## VPt2Zn9 (space group I41/amd), neutral Zn vacancy, Zn-rich
ML-DFT (r2SCAN) results
E_form: 0.73 eV

## BaCa4Nd3O12 (space group Im-3m), V_{O}^× center, O-rich
ML-DFT (r2SCAN) results
E_form: -0.44 eV

## GeN2W3 (space group P63/mmc), V_{Ge}^× center, Ge-rich
ML-DFT (r2SCAN) results
E_form: -0.01 eV

## Sr8Pa3IrF44 (space group P1), neutral Ir vacancy, Ir-rich
ML-DFT (r2SCAN) results
E_form: 10.50 eV

## C4H4S2Br2 (space group P-1), V_{S}^× center, S-rich
ML-r2SCAN+rVV10 results
E_form: 0.68 eV

## Ga2GeTe (space group I-42d), V_{Ga}^× center, Ga-rich
ML-DFT (r2SCAN) results
E_form: 2.06 eV

## Mg3Ti2O7 (space group Cmc21), neutral Ti vacancy, Ti-rich
ML-DFT (r2SCAN) results
E_form: 14.62 eV

## CuNiPt2 (space group R-3m), V_{Pt}^× center, Pt-rich
ML-DFT (r2SCAN) results
E_form: 1.72 eV

## PrSn2 (space group Cmmm), V_{Pr}^× center, Pr-rich
ML-DFT (r2SCAN) results
E_form: 3.60 eV

## S3YZr (space group Pnma), V_{S}^× center, S-rich
ML-r2SCAN+rVV10 results
E_form: 4.23 eV

## Co3Fe2Si (space group Cmmm), V_{Fe}^× center, Fe-rich
ML-DFT (r2SCAN) results
E_form: 1.64 eV

## O4PSc (space group I41/amd), V_{O}^× center, O-rich
ML-DFT (r2SCAN) results
E_form: 5.16 eV

## C5H6MnN2O6 (space group P21/c), V_{N}^× center, N-rich
ML-r2SCAN+U results
E_form: 1.79 eV

## GePd3Y2 (space group R-3m), V_{Pd}^× center, Pd-rich
ML-DFT (r2SCAN) results
E_form: 1.98 eV

## CuIrMg (space group Imma), V_{Mg}^× center, Mg-rich
ML-DFT (r2SCAN) results
E_form: 2.44 eV

## Ag2Sn3 (space group P4/mbm), V_{Ag}^× center, Ag-rich
ML-DFT (r2SCAN) results
E_form: 0.35 eV

## BiLa2O6Sc (space group R-3), V_{O}^× center, O-rich
ML-r2SCANh results
E_form: 4.98 eV

## Co3MnZn (space group Cmcm), V_{Co}^× center, Co-rich
ML-DFT (r2SCAN) results
E_form: 1.34 eV

## As7HfHg3Nb15 (space group C2/m), V_{Hg}^× center, Hg-rich
ML-DFT (r2SCAN) results
E_form: 1.05 eV

## CaYGa4 (space group P6/mmm), neutral Ca vacancy, Ca-rich
ML-DFT (r2SCAN) results
E_form: 3.10 eV

## MgTiN2 (space group Pna21), neutral Mg vacancy, Mg-rich
ML-DFT (r2SCAN) results
E_form: 6.68 eV

## Al20B6Ta3 (space group Fm-3m), V_{Al}^× center, Al-rich
ML-DFT (r2SCAN) results
E_form: -0.08 eV

## CoRh2Ti (space group P4/mmm), V_{Ti}^× center, Ti-rich
ML-DFT (r2SCAN) results
E_form: 4.28 eV

## AgMgPd2 (space group P4/mmm), V_{Ag}^× center, Ag-rich
ML-DFT (r2SCAN) results
E_form: 1.21 eV

## wolframite-type MoO4Zn, V_{O}^× center, O-rich
ML-DFT (PBEsol) results
E_form: 4.04 eV

## MgIn3Ir4O16 (space group P2), neutral O vacancy, O-rich
ML-DFT (r2SCAN) results
E_form: 2.17 eV

## Bi4Te (space group Cm), neutral Te vacancy, Te-rich
ML-DFT (r2SCAN) results
E_form: 1.54 eV

## BeCu2Se4Si (space group I-4), V_{Cu}^× center, Cu-rich
ML-DFT (r2SCAN) results
E_form: 0.20 eV

## O2W (space group R3m), V_{O}^× center, O-rich
ML-r2SCAN+rVV10 results
E_form: 4.98 eV

## ordered AgInTe0.5S1.5 (space group C2), V_{Ag}^× center, Ag-rich
ML-r2SCAN+rVV10 results
E_form: 0.81 eV

## LaZr3 (space group R-3m), V_{Zr}^× center, Zr-rich
ML-DFT (r2SCAN) results
E_form: 1.73 eV

## Ba3MoO6 (space group P21/c), neutral O vacancy, O-rich
ML-DFT (r2SCAN) results
E_form: 4.37 eV